These calculated values have been blurred a little, so none is exact

polar orthorhombic HfO2 (Pca21), C on O's site next to a vacancy of O / approximate HSE06 (remark: the host may rearrange around C_O–v_O(+8); C_O–v_O(+8) may not be converged; the host may rearrange around C_O(+6); C_O(+6) may not be converged) / binding energy (attraction positive) for C_O(+6) + v_O(+2) → C_O–v_O(+8) -2.59 eV